Estimates for ideal, clean interfaces

compound & functional & remark & work of separation [J/m^2] \\
\hline
Pnma Fe3C(010) on Pm-3m FeRh(100) & surrogate r2SCAN+rVV10 & - & 4.8 \\
ZrIr3 (100) (Pm-3m) on W (100) (Im-3m) & surrogate r2SCAN+rVV10 & - & 6.2 \\
I23 Bi12SiO20(110) on Pmc21 ScAlN2(110) [wurtzite (10-10)] & surrogate r2SCAN+rVV10 & - & 2.2 \\
PrCd (111) (Pm-3m) on Nb4O5 (100) (P4_2/nmc) & surrogate r2SCAN+rVV10 & - & 3 \\
Co (10-11) (P6_3/mmc) on HoHg (111) (Pm-3m) & surrogate r2SCAN+rVV10 & - & 3 \\
Nb4AlC3 (0001) (P6_3/mmc) on NbGa3 (001) (I4/mmm) & surrogate r2SCAN+rVV10 & - & 4.3 \\
Fm-3m Co2MnAl(110) on I-42d CuInS2(110) & surrogate r2SCAN+rVV10 & this method failed a lab check: work of separation & 1.8 \\
TaON (100) (P2_1/c) on Ba2OTe (001) (P4/nmm) & surrogate r2SCAN+rVV10 & - & 0.8 \\
MgO (100) (Fm-3m) on InGaSb2 (001) (P-4m2) [zincblende (100)] & surrogate r2SCAN+rVV10 & - & 0.4 \\
R-3m YOF(0001) on Pnma SrZnO2(001) & surrogate r2SCAN+rVV10 & - & 1.5 \\
BP (110) (F-43m) on PbI2 (0001) (P6_3mc) & surrogate r2SCAN+rVV10 & - & 0.2 \\
I4/mmm Gd2BiO2(001) on Fm-3m Cu(111) & surrogate r2SCAN+rVV10 & - & 2.4 \\